Task: estimate the ML-r2SCAN with HSE06 band edges result for In on Zn's site in BaLa2ZnS5 (I4/mcm) (remark: further charges may be stable).
Answer: ε(+/0) − Ev 2.24 eV

Q: What does ML-HSE06 give for the point defect Sb(Sn) in SnCdCu₂Se₃S (Cm) (remark: further charges may be stable)?
A: The ε(+/0) − Ev is 0.63 eV.

Task: estimate the ML-r2SCAN with HSE06 band edges result for O on S's site in TlHSnS2 (Pnna) (remark: further charges may be stable).
Answer: ε(+/0) − Ev 0.14 eV

Task: estimate the ML-r2SCAN with HSE06 band edges result for Pb on Bi's site in Sr8AgBi5 (I-4) (remark: further charges may be stable).
Answer: ε(+/0) − Ev 0.01 eV

Task: estimate the ML-HSE06 result for the point defect Liᵢ in PdSeO₃ (P2₁/m) (remark: further charges may be stable).
Answer: ε(+/0) − Ev 2.14 eV

Q: What does ML-r2SCAN with HSE06 band edges give for the point defect Te(As) in RhAs₂ (P2₁/c) (remark: further charges may be stable)?
A: The ε(+/0) − Ev is 0.58 eV.

Q: What does ML-r2SCAN+rVV10 with HSE06 band edges give for Mn vacancy in Zn2MnS3 (Cc) (remark: further charges may be stable)?
A: The ε(+/0) − Ev is 0.32 eV.

Q: What does ML-r2SCAN+rVV10 with HSE06 band edges give for the point defect Se(Ge) in AgIn₂Nd₃GeTeSe₉ (Cc) (remark: further charges may be stable; 4f levels left out)?
A: The ε(+/0) − Ev is 0.50 eV.

Task: estimate the ML-r2SCAN+rVV10 with HSE06 band edges result for the point defect Sᵢ in B₁₆Se₁₅S (Cm) (remark: further charges may be stable).
Answer: ε(+/0) − Ev 0.26 eV

Q: What does ML-HSE06 give for the point defect As(Si) in SiO₂ (C2/c) (remark: further charges may be stable)?
A: The ε(+/0) − Ev is 4.44 eV.

Q: What does ML-r2SCAN with HSE06 band edges give for Te vacancy in RaGeTeO6 (P312) (remark: further charges may be stable)?
A: The ε(+/0) − Ev is 2.28 eV.

Task: estimate the ML-HSE06 result for the point defect F(O) in cubic In₂Ge₂O₇ (remark: further charges may be stable).
Answer: ε(+/0) − Ev 3.14 eV